Values estimated by a neural network for real and hypothetical materials (not first-principles results).

formula & symmetry & system & theory & remark & result \\
\hline
CaIn$_{3}$Se$_{4}$ & Cmmm, orthorhombic & - & ML-r2SCAN meta-GGA & - & shear modulus 23.9 GPa \\
WSeS & Pnma & (100) surface & ML-r²SCAN+D4 & - & ionization potential 5.37 eV \\
TlLa(SO4)2 & C2 & - & ML-HSE06 with spin-orbit coupling & - & predicted band gap 6.50 eV \\
boron lithium oxide glass (Li/(B+Li) = 0.35) & - & - & ML-r²SCAN+rVV10 & a learned potential made the glass & density 2.13 g/cm³ \\
Ca$_{3}$SiBr$_{2}$ & Immm, orthorhombic & - & ML-r2SCAN meta-GGA & - & mean electron mass 0.37 electron masses \\
BaTi2O5 & Pnma & interstitial O, in the growth that favours it most & ML-r²SCAN with HSE06 band edges & further charges may be stable & formation energy with Fermi level in mid gap 1.95 eV \\
Be(0001)/Li-terminated γ-LiAlO2-type LiAlO$_{2}$(101) interface & - & - & ML-r²SCAN+rVV10 with HSE06 band edges & - & electron barrier 3.25 eV \\
Mn$_{3}$Ni$_{12}$In & P4/mmm, tetragonal & - & ML-r2SCAN meta-GGA & - & energy of formation -0.15 eV per atom \\
Sr$_{3}$LaGaPb$_{3}$ & Cmc2$_{1}$, orthorhombic & - & ML-r2SCAN meta-GGA & - & energy of formation -0.70 eV per atom \\
VSb$_{4}$O$_{12}$ & P1, triclinic & temperature: 300 & ML-r2SCAN meta-GGA & - & mean lattice thermal conductivity with one isotope of each element at 300 K by the Boltzmann equation in r2SCAN 14.9 W/(m K) \\
Se-Te-Si glass (38 at.% Te and 11 at.% Si, balance Se) & - & - & an ML model of a learned potential & - & density 4.52 g/cm³ \\
(10$\bar{1}$0)-oriented Y(ClO$_{3}$)$_{3}$ surface & P6$_{3}$, hexagonal & from the bulk band edges & ML-r2SCAN meta-GGA & - & ionization potential 8.78 eV \\
Sb-Te-Si glass (40 at.% Te and 14 at.% Si, balance Sb) & - & - & ML-r²SCAN+rVV10 & a learned potential made the glass & Young's modulus 24.0 GPa \\
TaSnAs & P4/nmm, tetragonal & - & ML-PBEsol + spin-orbit coupling & - & resistivity at 300 K 62 μΩ cm \\
In$_{0.8125}$Al$_{0.1875}$As$_{0.625}$P$_{0.375}$–GaSb heterointerface on a (001) GaSb substrate & - & - & ML-HSE06 + spin-orbit coupling & this method failed a lab check & hole barrier from the first layer into the second -0.68 eV \\
KTi6O4N4 (0 1 1) & P2_1/m, no. 11 & - & ML-RPBE & - & adsorption energy of N by RPBE 0.06 eV \\
Zr$_{6}$PtSb$_{2}$ & P$\bar{6}$2m, hexagonal & - & ML-r2SCAN meta-GGA & - & shear modulus 66 GPa \\
Nb12ZnSiNi2 & Pm-3 & (201) surface & ML-r2SCAN meta-GGA & - & work function 3.96 eV \\
Ge–AlAs$_{1-x}$P$_{x}$ (x = 0.4375) heterointerface on a (001) Si$_{0.40625}$Ge$_{0.59375}$ substrate & - & - & ML-HSE06 + spin-orbit coupling & this method failed a lab check & electron barrier from the first layer into the second -0.32 eV \\
Sr$_{2}$BiGaO$_{6}$ & P2$_{1}$/c, monoclinic & Vac$_{\mathrm{O}}$ & ML-DD-RSH-CAM & further charges may be stable & transition level above valence band (+1/0) 2.38 eV \\
TaVNi$_{16}$ & P4/mmm, tetragonal & - & ML-r²SCAN+rVV10 & - & shear modulus 104 GPa \\
Ti(SeO$_{3}$)$_{2}$ & P2$_{1}$/c, monoclinic & F$_{\mathrm{O}}$ & ML-r²SCAN with HSE06 band edges & further charges may be stable & transition level above valence band (+1/0) 2.90 eV \\
YB$_{12}$/GaSb(100) stack & - & - & ML-r2SCAN meta-GGA & - & interface energy 1.48 J/m² \\
TlInSnS$_{3}$ & Cc, monoclinic & - & ML-r2SCAN meta-GGA & - & electronic permittivity by r2SCAN 8.2 \\